Estimates from a network trained on simulations.

melt-quenched amorphous Al-Hf-Si-O-N (cation ratio Al:Hf:Si = 48:28:24, N/(N+O) = 0.32) by ML-r2SCAN+rVV10 (remark: a learned potential made the glass) => formation energy -2.63 eV per atom
melt-quenched amorphous SiWLaO$_{x}$ (Si:W:La = 72:17:11) by ML-r2SCAN+rVV10 (remark: a learned potential made the glass) => formation energy -2.87 eV per atom